Neural-network predictions

[ML-r²SCAN] Zn8K6O11 (P-1) (remark: without LO-TO splitting): ω_max(Γ) = 627 cm^-1
[ML-r²SCAN] Pd2Ge on 3C-SiC(001): interface energy E_int = 1.39 J m-2
[ML-r²SCAN] Y2Cu4Sn2Se4S3 (Cmcm): total (electronic + ionic) dielectric constant = 39.1
[ML-r²SCAN with HSE06 band edges] HfRh3 on AlP(001) (remark: this method failed a lab check): electron barrier height = 0.68 eV
[ML-r²SCAN] Lu2Te2CSeS4 (I-42d): hole effective mass = 0.89 mₑ
[ML-r²SCAN+rVV10 with HSE06 band edges] monolayer WSSe (Se side down) on Ti2CCl2 (remark: this method failed a lab check): electron barrier height = 1.45 eV
[ML-r²SCAN] RuMg3O5 (P21/m): ΔEf = -2.31 eV atom⁻¹
[ML-r²SCAN] face-centered cubic aluminum, strontium dissolved at low concentration: enthalpy of dissolution of the solute from its elemental form = 1.71 eV
[ML-r²SCAN+rVV10] Ti-terminated CaTiO3(010) (orthorhombic perovskite structure)–Cu(001) interface (remark: this method failed a lab check): interfacial work of separation = 1.24 J m-2
[ML-r²SCAN+rVV10] Ag–Sb–S glass (4 at.% Ag, 21 at.% Sb and 75 at.% S) (remark: a learned potential made the glass): gravimetric density = 3.37 g/cm³
[ML-r²SCAN and HSE06] ceria (Fm-3m): total (electronic + ionic) dielectric constant = 26.4
[ML-r²SCAN] Mo4TlLiO12 (P2/m): estimated energy band gap = 1.02 eV
[ML-r²SCAN] MoWFeBa3O9 (P4mm): modulus of rigidity (G) = 83 GPa
[ML-HSE06 with spin–orbit coupling] GaSb/InxGa1−xP (x = 0.5) heterostructure, (110) orientation, at the in-plane lattice constant of AlSb (remark: this method failed a lab check): valence band offset (first layer relative to the second layer) = 0.61 eV
[ML-r²SCAN+rVV10] K14Sr12Sn3P18 (P42/nmc) (remark: without LO-TO splitting): ω_max(Γ) = 375 cm^-1
[ML-HSE] KCa4B3O9 (Ama2), N replacing O (remark: further charges may be stable): (+1/0) defect level above the top of the valence band = 0.56 eV
[ML-r²SCAN] Ca3Pt2Zn (P4/mmm): bulk modulus K = 59 GPa
[ML-r²SCAN+rVV10 with HSE06 band edges] Ba3SnO(100)/Nd2O2Te(103) (remark: this method failed a lab check; 4f levels left out): electron barrier height = 0.61 eV
[ML-HSE06 with spin–orbit coupling] In0.3125Al0.1875Ga0.5As0.625P0.375/GaAs1−xPx (x = 0.5625) heterostructure, (110) orientation, at the in-plane lattice constant of Ge (remark: this method failed a lab check): valence band offset (first layer relative to the second layer) = 0.01 eV
[ML-HSE06 with spin–orbit coupling] InxGa1−xAs (x = 0.1875)/InAs heterostructure, (001) orientation, at the in-plane lattice constant of GaAs (remark: this method failed a lab check): valence band offset (first layer relative to the second layer) = -0.27 eV
[ML-r²SCAN+rVV10 with HSE06 band edges] AgInO2(01-12) covered by InSbS3(001): valence band offset (film relative to the substrate) = -0.06 eV
[ML-r²SCAN+rVV10] C5H4AgF3N2O3S (C2/c): estimated energy band gap = 2.71 eV
[ML-r²SCAN] amorphous SiO2/HfO2 with a dipole layer of P oxide (remark: a learned potential made the glass; this method failed a lab check; the HfO2 is largely crystalline): Vth shift = -0.478 V
[ML-r²SCAN+rVV10] NaCl(100)/Mo(110) (remark: this method failed a lab check): interfacial work of separation = 0.65 J m-2